Compound	Symmetry	Method	Work function [eV]
Ce5 N8 Y3(102) surface	Cm	ML-r2SCAN	1.88